Fe$_2$Bi$_5$Te$_3$Pt$_3$Se$_2$ in Amm2, No. 38 by ML-r2SCAN → density 10.1 g/cm³